# Estimates from a network trained on simulations for possibly hypothetical materials

compound, symmetry, theory, room-temperature resistivity [micro-ohm cm]
Hf6Ti12Si3Ge5, R3m, ML-r2SCAN, 120
Ba3Pd2P2, Immm, ML-PBEsol + spin-orbit coupling, 92
Y5Sn2Te5, "I4/mmm, #139", ML-PBEsol + spin-orbit coupling, 28.0
Pd8PtCu2, C2/m, ML-r2SCAN, 18.7
YMgCd4, P6/mmm, ML-r2SCAN, 16.6
Sc2RuAg, "Fm-3m, #225", ML-r2SCAN, 12.0
Al2FeSi2Ir, "P2_1/m, #11", ML-r2SCAN, 52
ZrRh4, "Cmcm, #63", ML-r2SCAN, 24.7
CsBi2PdAs, "P2_1/m, #11", ML-PBEsol, 65
Y5AlP, P4/mmm, ML-r2SCAN, 79
Ir2Pt, "I4/mmm, #139", ML-r2SCAN, 7.8
FeSi3, I4/mmm, ML-PBEsol, 25.4
HfCuGe2, "P4/nmm, #129", ML-r2SCAN, 21.1
Pt3In, "Pm-3m, #221", ML-PBEsol + spin-orbit coupling, 25.9
DyAl13Cu10Pd, "I4/mcm, #140", ML-r2SCAN, 14.8
ZrMg3, Fm-3m, ML-r2SCAN, 19.1
SnPd2Bi2, "Fm-3m, #225", ML-r2SCAN, 24.1
Sc2InC MAX phase, -, ML-r2SCAN, 23.4
Ti2SiC MAX phase, -, ML-r2SCAN, 15.6
Rh3Cu3Zn, "C2/m, #12", ML-r2SCAN, 22.1
CaThSe2, "R-3m, #166", ML-PBEsol, 31.8
Sc5AlSb2, "I4/mcm, #140", ML-r2SCAN, 91
NdCo9Ga4, I4/mcm, ML-r2SCAN, 47
Th7Mg7Cr5Si15, I-43m, ML-r2SCAN, 155
Ba3SrNi4Ge2, "P4/mbm, #127", ML-r2SCAN, 92
Y2NiGe4, "Amm2, #38", ML-r2SCAN, 34.2
BaMnSi, "P4/nmm, #129", ML-r2SCAN, 103
Pr3MgIn2, "P-3m1, #164", ML-r2SCAN, 84
Hf3VC4, "Pm-3m, #221", ML-PBEsol + spin-orbit coupling, 39.0
YbRu4Cd2, "I4/mmm, #139", ML-PBEsol + spin-orbit coupling, 40.1
Ba4AgAu3, "Pm, #6", ML-r2SCAN, 50
Zr3GeSi, Cmmm, ML-r2SCAN, 35.5